Machine-learning estimates, not calculations

Task: estimate the estimated r²SCAN+rVV10 result for the platinum (111)/yttrium monosilicide (111) interface (remark: this method has passed no lab check, and failed one on pairs that react).
Answer: W_sep 3.97 J m⁻²

Q: What does estimated r²SCAN+rVV10 give for the ruthenium aluminide (110)/calcium stannate (001) interface (remark: this method failed a lab check: a work of adhesion's change between two substrates)?
A: The W_sep is 2.22 J m⁻².

Task: estimate the estimated r²SCAN+rVV10 result for rhombohedral LaCuO2 (01-12) with a cubic silver (111) overlayer (remark: this method failed a lab check: work of separation).
Answer: W_sep 0.85 J m⁻²

Task: estimate the estimated r²SCAN+rVV10 result for rhombohedral boron (10-11) with an orthorhombic disilicon dinitride oxide (010) overlayer.
Answer: W_sep 4.07 J m⁻²

Q: What does estimated r²SCAN+rVV10 give for cubic tantalum carbide (100) with a cubic rhodium (110) overlayer?
A: The W_sep is 3.51 J m⁻².

Q: What does estimated r²SCAN+rVV10 give for Pm-3m MgAu(100) on P4/mbm Ta3B2(111)?
A: The W_sep is 3.1 J m⁻².

Q: What does estimated r²SCAN+rVV10 give for cubic NbIr3 (100) with a tetragonal TaNi2 (110) overlayer?
A: The W_sep is 5.48 J m⁻².

Task: estimate the estimated r²SCAN+rVV10 result for tetragonal Ti5Te4 (100) with a cubic scandium trialuminide (111) overlayer.
Answer: W_sep 0.8 J m⁻²

Q: What does estimated r²SCAN+rVV10 give for tetragonal Cu2CdSnTe4 (001) with a cubic TbHg (111) overlayer (remark: this method failed a lab check: work of separation)?
A: The W_sep is 2.25 J m⁻².

Task: estimate the estimated r²SCAN+rVV10 result for cubic LaNi2 (110) with a cubic cobalt (110) overlayer.
Answer: W_sep 3.94 J m⁻²

Task: estimate the estimated r²SCAN+rVV10 result for Fm-3m SrO(100) on P4/nmm CaHCl(001).
Answer: W_sep 0.42 J m⁻²

Q: What does estimated r²SCAN+rVV10 give for rhombohedral nickel carbide (11-23) with a hexagonal yttrium diboride (10-11) overlayer?
A: The W_sep is 3.62 J m⁻².

Q: What does estimated r²SCAN+rVV10 give for trigonal aluminum phosphate (0001) with a cubic SrHg (111) overlayer (remark: this method failed a lab check: work of separation)?
A: The W_sep is 1.93 J m⁻².

Task: estimate the estimated r²SCAN+rVV10 result for trigonal SrGeTeO6 (0001) with a rhombohedral tellurium trioxide (0001) overlayer.
Answer: W_sep 1.65 J m⁻²

Q: What does estimated r²SCAN+rVV10 give for P-6m2 InSe(0001) on I222 Ag2BaSnS4(010)?
A: The W_sep is 0.22 J m⁻².

Q: What does estimated r²SCAN+rVV10 give for cubic YAg (111) with a cubic TbHg (111) overlayer?
A: The W_sep is 2.79 J m⁻².

Q: What does estimated r²SCAN+rVV10 give for trigonal Ti3O (0001) with a cubic FeNi3 (111) overlayer?
A: The W_sep is 5.33 J m⁻².

Q: What does estimated r²SCAN+rVV10 give for C2/c Pd5B2(100) on I4/mcm Ta2Ni(110)?
A: The W_sep is 4.52 J m⁻².

Q: What does estimated r²SCAN+rVV10 give for cubic vanadium (110) with an orthorhombic copper monotelluride (001) overlayer?
A: The W_sep is 2.26 J m⁻².

Q: What does estimated r²SCAN+rVV10 give for P-3m1 ZrTe2(0001) on P-3m1 La2O3(01-11) (remark: this method failed a lab check: work of separation)?
A: The W_sep is 0.48 J m⁻².

Task: estimate the estimated r²SCAN+rVV10 result for P-6m2 MoP(10-10) on P-62m Pd2Si(0001).
Answer: W_sep 2.57 J m⁻²

Q: What does estimated r²SCAN+rVV10 give for tetragonal InGaAs2 (001) [zincblende (100)] with a cubic aluminum arsenide (100) overlayer?
A: The W_sep is 1.73 J m⁻².

Task: estimate the estimated r²SCAN+rVV10 result for trigonal Cs2PtC2 (10-10) with a cubic LaNi2 (110) overlayer (remark: this method failed a lab check: work of separation).
Answer: W_sep 0.71 J m⁻²

Q: What does estimated r²SCAN+rVV10 give for rhombohedral RbSmSe2 (0001) with a cubic germanium telluride (111) overlayer?
A: The W_sep is 0.47 J m⁻².

Q: What does estimated r²SCAN+rVV10 give for cubic zirconium dodecaboride (111) with a hexagonal dihafnium sulfide (0001) overlayer?
A: The W_sep is 6.32 J m⁻².

Task: estimate the estimated r²SCAN+rVV10 result for orthorhombic nickel monoboride (111) with a cubic iridium (100) overlayer.
Answer: W_sep 4.94 J m⁻²

Q: What does estimated r²SCAN+rVV10 give for cubic copper tantalum telluride (100) with a tetragonal BaNb7O9 (001) overlayer (remark: this method failed a lab check: work of separation)?
A: The W_sep is 1.02 J m⁻².

Q: What does estimated r²SCAN+rVV10 give for orthorhombic scandium(III) sulfide (001) with a trigonal neodymium oxide (0001) overlayer?
A: The W_sep is 0.92 J m⁻².

Q: What does estimated r²SCAN+rVV10 give for cubic ScPt (110) with a tetragonal tantalum arsenide (103) overlayer?
A: The W_sep is 2.15 J m⁻².

Task: estimate the estimated r²SCAN+rVV10 result for cubic yttrium hexaboride (110) with a hexagonal carbon (0001) overlayer.
Answer: W_sep 0.59 J m⁻²

Q: What does estimated r²SCAN+rVV10 give for cubic titanium carbide (100) with a tetragonal PaAs2 (001) overlayer?
A: The W_sep is 1.45 J m⁻².

Task: estimate the estimated r²SCAN+rVV10 result for the lead (111)/Sn-terminated titanium tin carbide (0001) interface (remark: this method has passed no lab check, and failed one on pairs that react).
Answer: W_sep 1.14 J m⁻²